Neural-network predictions for materials that may not exist:

Al3Sc(111) on a Ni2B(101) substrate by ML-r2SCAN+rVV10 (remark: this method failed a lab check) -> work of separation 3.89 J/m²
Sn(100) on a Si-ended La2SiO5(010) substrate by ML-r2SCAN+rVV10 (remark: this method failed a lab check) -> work of separation 0.54 J/m²
Mg(0001) on a Zr-ended CaZrO3(010) substrate by ML-r2SCAN+rVV10 (remark: this method failed a lab check) -> work of separation 0.90 J/m²
Ag(001) on a V2O5(001) substrate by ML-r2SCAN+rVV10 (remark: this method failed a lab check) -> work of separation 0.88 J/m²
Ag(001) on a Sc-ended ScB2(0001) substrate by ML-r2SCAN+rVV10 (remark: this method failed a lab check) -> work of separation 2.78 J/m²
Zr(0001) on a tungsten carbide-structured TaN(10−10) substrate by ML-r2SCAN+rVV10 (remark: this method failed a lab check) -> work of separation 4.02 J/m²
La(001) on a Mg-ended KMgF3(001) substrate by ML-r2SCAN+rVV10 (remark: this method failed a lab check) -> work of separation 0.68 J/m²
CuPd(110) on a TiSi(210) substrate by ML-r2SCAN+rVV10 (remark: this method failed a lab check) -> work of separation 3.58 J/m²
Sn(100) on a Na2O(111) substrate by ML-r2SCAN+rVV10 (remark: this method failed a lab check) -> work of separation 0.45 J/m²
V(110) on a GaN(10−10) substrate by ML-r2SCAN+rVV10 (remark: this method failed a lab check) -> work of separation 3.56 J/m²
Al3Sc(111) on a LiCl(110) substrate by ML-r2SCAN+rVV10 (remark: this method failed a lab check) -> work of separation 0.45 J/m²
Rh(111) on a CoSi(110) substrate by ML-r2SCAN+rVV10 (remark: this method failed a lab check) -> work of separation 4.32 J/m²